Surrogate-model predictions

[surrogate HSE06] 3C-SiC, complex of boron replacing a silicon atom and beryllium on the silicon site (remark: shallow levels aren't counted): energy of the -2/-3 transition above the valence band top = 2.05 eV
[ML-HSE06] diamond-cubic Ge, Bi on the Ge sublattice in the first coordination shell of Pd substituting for Ge (remark: shallow levels aren't counted): +1/0 thermodynamic level (from VBM) = 0.15 eV
[ML-predicted HSE06] monoclinic HfO2 (P21/c), copper replacing a hafnium atom paired with a vacant hafnium site (remark: shallow levels aren't counted): transition level above valence band (-6/-7) = 3.91 eV
[ML-estimated HSE] wurtzite AlN (P63mc), Mn on Al's site next to interstitial vanadium (V, which isn't a vacancy) (remark: shallow levels aren't counted): (0/−) thermodynamic transition level above the valence band edge = 4.69 eV
[ML-predicted HSE06] InGaZnO4 (P2/m), Mg on the In sublattice and the Al-on-In substitution on neighbouring sites, an ordered alloy (remark: shallow levels aren't counted): (+1/0) level measured from the valence band maximum = 0.19 eV
[surrogate HSE06] hexagonal La2O3, Si at a La site beside substitutional N on the O sublattice (remark: shallow levels aren't counted): transition level above valence band (+8/+6) = 0.51 eV
[ML-HSE06] rutile TiO2 (P42/mnm), Ga on Ti's site next to interstitial Cl (remark: shallow levels aren't counted): 0/-1 level relative to the VBM = 2.12 eV
[ML-predicted HSE06] β-Ga2O3, N_O-F_i pair (remark: shallow levels aren't counted): transition level above valence band (0/-1) = 2.58 eV